formula & space group & case & functional & remark & result \\
\hline
1L-WS2/As(0001) & - & - & ML-r2SCAN+rVV10 & - & unrelaxed work of separation 0.27 J/m² \\
Ta2Sb2TeSe & P-62c & - & ML-r2SCAN+rVV10 & - & predicted band gap 0.00 eV \\
YScO3(001)/hexagonal MoTe2(0001) stack & - & - & ML-r2SCAN+rVV10 with HSE06 band edges & - & valence offset (film less substrate) -1.40 eV \\
Be4ThN4 & P4_2/mmc, No. 131 & - & ML-r2SCAN & - & electronic permittivity by r2SCAN 6.10 \\
1L-WS2/Ag(100) & - & - & ML-r2SCAN+rVV10 with HSE06 band edges & this method failed a lab check & electron barrier 0.49 eV \\
glassy Hf–Ta–O (27.3 at.% Hf, 5.2 at.% Ta and 67.5 at.% O) & - & - & ML-r2SCAN+rVV10 & a learned potential made the glass & formation energy -3.62 eV/atom \\
AuGa on GaN(10-10) & - & - & ML-r2SCAN with HSE06 band edges & this method failed a lab check & electron barrier 1.00 eV \\
Sc7Ga(AsO4)8 & I-42m, No. 121 & - & ML-r2SCAN & - & predicted band gap 4.33 eV \\
RbAgP4SeS6 & Pnma, No. 62 & - & ML-r2SCAN+rVV10 & without LO-TO splitting & highest zone-center phonon frequency 585 cm⁻¹ \\
Zn on SiGe(100) & - & - & ML-r2SCAN & - & interface energy 0.78 J/m² \\
Fe(100)/CaO(100), lattice match 2 & - & - & ML-r2SCAN+rVV10 with HSE06 band edges & this method failed a lab check & electron barrier 1.67 eV \\
ZnNiF5 & P2_1/c, No. 14 & - & ML-r2SCAN+U & - & bulk modulus 65 GPa \\
CaGa3Sb4 & I-42m, No. 121 & - & ML-r2SCAN+rVV10 & - & shear modulus 9.6 GPa \\
SnSeS4 & P2/m, No. 10 & - & ML-r2SCAN+rVV10 & - & mean electron effective mass 0.37 electron masses \\
YScO3/SrTiO3 on CaZr0.5Ge0.5O3(001) & - & - & an ML model of a dielectric-dependent hybrid + SOC & this method failed a lab check & electron barrier from the first layer into the second -3.03 eV \\
CsBaBr3 & Cmcm, No. 63 & - & ML-r2SCAN+rVV10 & - & formation energy -2.33 eV per atom \\
Cs3K2PbO8 & P6/mmm & - & ML-r2SCAN & - & mean lattice thermal conductivity with one isotope of each element at 300 K by the Boltzmann equation in r2SCAN 1.08 W/(m K) \\
PbSe & Pnma, No. 62 & diffusion of interstitial Pb, ion charge: 2, path: the easiest & ML-HSE06 on a learned potential's paths & - & migration barrier 0.26 eV \\
SrS2(112) deposited on Cu2MgSiS4(010) & - & - & ML-r2SCAN+rVV10 & this method failed a lab check & work of separation 0.69 J/m² \\
TiSi(210)/YN(100) & - & - & ML-r2SCAN+rVV10 with HSE06 band edges & this method failed a lab check & electron barrier -0.21 eV \\
Rh2Te & I4/mmm & (110) surface & ML-r2SCAN+rVV10 & - & work function 4.63 eV \\
Bi2OSe2(100) surface & C2/m, No. 12 & from the bulk band edges & ML-HSE06 & - & ionization potential 5.46 eV \\
Na2Li4TiPb2O7 & Cmcm, No. 63 & - & ML-r2SCAN & - & electronic permittivity by r2SCAN 4.00 \\
BiOCl & P4/nmm, No. 129 & at T = 300 K & ML-r2SCAN+rVV10 & - & isotopically pure lattice thermal conductivity 4.0 W/(m K) \\